Values estimated by a neural network for possibly hypothetical materials (not calculations):

Calculations on Ba2CaTeO6 (Fm-3m) with ML-DFT-r2SCAN yield a hole mass of 2.51 m₀.

With ML-DFT-r2SCAN, we obtain for tetragonal Al₄Sc₄YLa₇O₂₄ (I-4m2) a hole mass of 2.18 m₀.

Calculations on Cs2Li2TiSe4 (P42/mcm) with ML-r²SCAN+rVV10 yield a hole mass of 1.24 m₀.

With ML-DFT-r2SCAN, we obtain for rhombohedral MgCuTiP₃O₁₂ (R3c) a hole mass of 2.29 m₀.